Machine-learning estimates, not calculations

compound & symmetry & system & theory & migration barrier [eV] \\
\hline
Ga2O3 & C2/m & Cd migration by the interstitial mechanism, β-phase, charge +2 & ML-predicted HSE06 & 0.62 \\
SiO2 & P3221 & Bi migration by the interstitial mechanism, α-quartz, charge +1 & estimated r2SCAN & 0.48 \\
anatase TiO2 & - & tantalum interstitial migration, net charge +5 & surrogate HSE06 & 2.41 \\
zinc-blende ZnS & - & cobalt interstitial migration, singly positive & ML-estimated HSE06 & 0.6 \\
wurtzite ZnO & - & zinc-vacancy-assisted migration of zinc-site niobium, singly positive & ML-estimated HSE06 & 1.84 \\
rock-salt ZrN & - & zirconium-vacancy-assisted migration of zirconium-site gallium & ML-predicted r2SCAN & 3.66 \\
bixbyite In2O3 & - & gallium interstitial migration, triply positive & estimated r2SCAN & 1.01 \\
orthorhombic YF3 & - & tin interstitial migration, net charge +4 & estimated r2SCAN & 2.07 \\
diamond-cubic C & - & carbon-vacancy-assisted migration of carbon-site bismuth, singly positive & ML-predicted r2SCAN & 10.96 \\
zinc-blende ZnTe & - & zinc-vacancy-assisted migration of zinc-site tin, net charge 0 & ML-HSE06 & 1.53 \\
HfO2 & Pca21 & Se migration by the vacancy mechanism, polar orthorhombic, on O's site, paired with a vacancy of O, charge +2 & surrogate r2SCAN & 1.87 \\
bcc Mo & - & molybdenum-vacancy-assisted migration of molybdenum-site zinc & ML-predicted r2SCAN & 1.5 \\
zircon-type HfSiO4 & - & strontium interstitial migration, doubly positive & ML-HSE06 & 0.38 \\
orthorhombic Si2N2O & - & arsenic interstitial migration, triply positive & surrogate r2SCAN & 1.02 \\
LiTaO3 & R3c & S migration by the vacancy mechanism, rhombohedral, on O's site, paired with a vacancy of O, charge +2 & estimated r2SCAN & 2.02 \\
θ-Al2O3 & - & manganese interstitial migration, triply positive & ML-HSE06 & 0.96 \\